# Approximate values from a learned model (not calculations)

When the Si (110)/Pd2B interface, with In segregation is calculated with ML-r2SCAN with HSE06 band edges (remark: this method failed a lab check), the n-type barrier height is 0.60 eV.
We ran ML-r2SCAN with HSE06 band edges on the Ge (111)/TiC interface (remark: this method failed a lab check) and found that its n-type barrier height is 0.49 eV.
We ran ML-r2SCAN with HSE06 band edges on the GaN (0001)/Ta5B6 interface (remark: this method failed a lab check) and found that its n-type barrier height is 1.22 eV.
When YNi on Si(111), with segregated Ge is calculated with ML-r2SCAN with HSE06 band edges (remark: this method failed a lab check), the n-type barrier height is 0.37 eV.
We ran ML-r2SCAN with HSE06 band edges on the AlAs (001)/PdAs2 interface (remark: this method failed a lab check) and found that its n-type barrier height is 1.09 eV.
When the AlN (10-10)/MgRh interface is calculated with ML-r2SCAN with HSE06 band edges (remark: this method failed a lab check), the n-type barrier height is 2.99 eV.
We ran ML-r2SCAN with HSE06 band edges on the diamond (001)/Zr3Cu4Si2 interface (remark: this method failed a lab check) and found that its n-type barrier height is 3.91 eV.
When Ta3Sn on ZnSe(001) is calculated with ML-r2SCAN with HSE06 band edges (remark: this method failed a lab check), the n-type barrier height is 1.22 eV.
When the O-terminated diamond (111)/VIr3 interface is calculated with ML-r2SCAN with HSE06 band edges (remark: this method failed a lab check), the n-type barrier height is 3.66 eV.
We ran ML-r2SCAN with HSE06 band edges on the Si (110)/ScNi2Ga interface (remark: this method failed a lab check) and found that its n-type barrier height is 0.34 eV.
When HfNi2Ga on diamond(110) is calculated with ML-r2SCAN with HSE06 band edges (remark: this method failed a lab check), the n-type barrier height is 4.32 eV.
We ran ML-r2SCAN with HSE06 band edges on the Ge (110)/Ti3Pt5 interface (remark: this method failed a lab check) and found that its n-type barrier height is 0.56 eV.